Rough figures, taken from calculations and perturbed at random

{"formula": "MgO", "sg": "Fm-3m", "case": "interstitial Mn atoms with charge +2, rock-salt, unpaired electrons: 5", "xc": "approximate HSE06", "long-range migration barrier (in all three dimensions) [eV]": 0.3}
{"formula": "4H-SiC", "case": "interstitial Co atoms in charge state +1, unpaired electrons: 2", "xc": "approximate r2SCAN", "migration barrier (within the (0 0 1) plane) [eV]": 2.09}
{"formula": "YOF", "case": "Ga interstitial, q = +1, rhombohedral", "xc": "approximate HSE06", "rate-limiting migration barrier (within the (0 0 1) plane) [eV]": 1.63}
{"formula": "CoSi2", "case": "Ti substituting Co and migrating via a Co vacancy, fluorite-type", "xc": "approximate r2SCAN", "activation energy for migration (in all three dimensions) [eV]": 2.92}
{"formula": "Si", "case": "As in interstitial configuration in the -1 charge state, diamond-cubic", "xc": "approximate r2SCAN", "rate-limiting migration barrier (in all three dimensions) [eV]": 0.67}
{"formula": "Ga2O3", "case": "As interstitial with charge +3, β-phase", "xc": "approximate HSE06", "energy barrier for diffusion (excluding formation) (along [0 1 0]) [eV]": 0.46}
{"formula": "La2O3", "sg": "P-3m1", "case": "interstitial C carrying total charge -2, hexagonal", "xc": "approximate HSE06", "migration barrier (within the (0 0 1) plane) [eV]": 2.57}
{"formula": "TiO2", "sg": "I41/amd", "case": "La hopping via vacancies, anatase, on Ti's site, paired with a vacancy of Ti, charge -5", "xc": "approximate HSE06", "migration barrier (along [1 0 0]) [eV]": 2.61}
{"formula": "bixbyite Sc2O3", "case": "Ge on interstitial sites in charge state 0", "xc": "approximate r2SCAN", "energy barrier for diffusion (excluding formation) (in all three dimensions) [eV]": 1.8}